Machine-learning estimates, not calculations

compound	space group	case	functional	result
monoclinic HfO2	P21/c	Lu on Hf's site next to interstitial N	ML-estimated DFT-HSE06	pair binding energy (energy released on pairing) for (Lu_Hf-N_i)⁺² from Lu_Hf⁻¹ + N_i⁺³ 1.11 eV
4H-SiC	P63mc	O on C's site next to Sn on Si's site	ML-DFT-HSE06	pair binding energy (energy released on pairing) for (O_C-Sn_Si)⁺² from O_C⁺² + Sn_Si⁰ 0.37 eV